Estimated by a model fitted to DFT

compound  symmetry  system  method  remark  result
HfZrO4  Pc  carbon in place of one oxygen atom paired with a nitrogen interstitial, an ordered alloy  surrogate HSE06  shallow levels aren't counted  +7/+5 transition level relative to the CBM (downward) 4.47 eV
HfO2  Pca21  complex of Na occupying one Hf site and the V_O defect at nearest-neighbour separation  ML-predicted HSE06  shallow levels aren't counted  energy of the -1/-2 transition below the conduction band bottom 1.46 eV
α-Al2O3  R-3c  complex of Cl at an O site and a Ge_Al substitution  estimated HSE06  shallow levels aren't counted  -1/-2 thermodynamic level below the CBM 0.77 eV
α-quartz SiO2  -  complex of a Be atom occupying a Si site and substitutional Sn on the Si sublattice  ML-HSE06  shallow levels aren't counted  E_C − ε(-1/-2) 4.65 eV
BN  F-43m  nearest-neighbor pair of substitutional Sr on the B sublattice and an I_N substitution  surrogate HSE06  shallow levels aren't counted  depth of the +3/+2 level below the CBM 5.52 eV
silicon  -  vanadium interstitial neighboring Al on a lattice site  ML-DFT-HSE06  shallow levels aren't counted  transition level below conduction band (+1/0) 0.26 eV
β-Ga2O3  C2/m  Cd replacing a Ga atom paired with a Si_Ga substitution  estimated HSE06  shallow levels aren't counted  charge transition level (+1/0) below the conduction band minimum 3.54 eV